Machine-learning estimates, not calculations

P4/mmm CuAu(101) on P-3m1 MgCl2(0001) by ML-estimated r²SCAN+rVV10 (remark: this method failed a lab check: work of separation) → interfacial work of separation 0.3 J/m^2